Crystal; System; Functional; Remark; Result
amorphous As39Ag18Se43; -; ML-r2SCAN+rVV10; a learned potential made the glass; Young's modulus (Y) 27 GPa
antifluorite magnesium methanide; C-site Sn; ML-r2SCAN with HSE06 band edges; further charges may be stable; transition level ε(0/−1) measured from the VBM 1.7 eV